* trigonal Sn5Ge15Te13 (space group P-3m1, no. 164), (01-11) facet: ML-r2SCAN+rVV10 work function 4.5 eV
* cubic AlCo2Sn (space group Fm-3m, no. 225), (1 1 0) facet: ML-r2SCAN work function 4.6 eV
* LaAu3C3 (space group P2/m), (10-1) surface: ML-r2SCAN work function 4.0 eV
* tetragonal Hf4GaSi (space group P4/mcc, no. 124), (1 1 1) facet: ML-r2SCAN work function 3.8 eV
* rhombohedral Cd2In2S (space group R-3m, no. 166), (01-12) facet: ML-r2SCAN+rVV10 work function 4.0 eV
* orthorhombic Ni4Sb (space group Cmmm, no. 65), (0 1 0) facet: ML-r2SCAN work function 4.5 eV
* ZrTi3In3 (space group P63/m), (10-14) surface: ML-r2SCAN work function 4.1 eV
* trigonal Zn3MoGa2 (space group P-3m1, no. 164), (0001) facet: ML-r2SCAN work function 4.3 eV